Estimates from a network trained on simulations for materials that may not exist (not first-principles results):

Crystal	Space group	Theory	Static εr
Li6Hf4Tl3F25	P-31m	ML-r2SCAN+U and HSE06	10.7
NaGdPd2F8	I422	ML-DFT (r2SCAN)	6.29
monoclinic Ag2HgSiTe2S2	No. 5	ML-r2SCAN+rVV10	15.1
hexagonal TlPb(CO3)F	No. 188	ML-DFT (r2SCAN)	29.0
BiFe2NbO6	R3	ML-r2SCAN+U, with HSE06's ε∞	33.6
triclinic ZnFeGeO4	No. 2	ML-r2SCAN and HSE06	9.4
Zn4OBr6	P63mc	ML-r2SCAN and r2SCAN+rVV10	7.0
cubic Cs2KScCl6	No. 225	ML-r2SCAN and r2SCAN+rVV10	7.0
monoclinic Au2ThO5	No. 12	ML-r2SCAN and HSE06	12.0
orthorhombic Ca2NaGaF8	No. 65	ML-DFT (r2SCAN)	6.22
tetragonal KCuMnS2	No. 119	ML-r2SCAN and r2SCAN+rVV10	9.6
hexagonal In2GaN3	No. 186	ML-DFT (r2SCAN)	12.7
monoclinic Na2ZnCu2Ge2O8	No. 4	ML-DFT (r2SCAN)	8.1
Mg2SeS	I-42d	ML-r2SCAN and r2SCAN+rVV10	6.44
Ca3Cu3TeO9	C2/m	ML-r2SCAN and HSE06	12.3
Sr(AsF6)2	P1	ML-r2SCAN and r2SCAN+rVV10	4.64
BaMg3Se4O12	P3221	ML-DFT (r2SCAN)	7.9
Li4ON2	P3m1	ML-r2SCANh	8.9
cubic HgIn2O4	No. 227	ML-r2SCAN+U and HSE06	13.7
monoclinic Al2ScLuO6	No. 14	ML-hybrid DFT (HSE06)	16.5
Zn24Cr7UN32	Cm	ML-DFT (r2SCAN)	17.0
GaBS2	P63mc	ML-r2SCAN and r2SCAN+rVV10	7.7
tetragonal FeGa2O4	No. 141	ML-r2SCAN+U and HSE06	11.9
triclinic C10H4F4O2	No. 2	ML-r2SCAN and r2SCAN+rVV10	3.84